an ML model of a dielectric-dependent hybrid+SOC gives the SrZrO3/KTaO3 heterojunction, (001) orientation, at the in-plane lattice constant of LSAT (remark: this method failed a lab check) a hole barrier from the first layer into the second of -0.03 eV.